Properties predicted by machine learning for materials that may not exist (not calculations):

ML-DFT-r2SCAN run on RbTa(PO4)2 (space group C2/m), (401) surface, from the bulk band edges finished: ionization energy = 8.44 eV